Machine-learning estimates, not calculations

With estimated r2SCAN+rVV10, we obtain for La(001) on top of TaN-ended Ta2N(11−21) (ε-Fe2N structure) (remark: this method has passed no lab check, and failed one on pairs that react) a work of separation W_sep of 2.52 J/m2.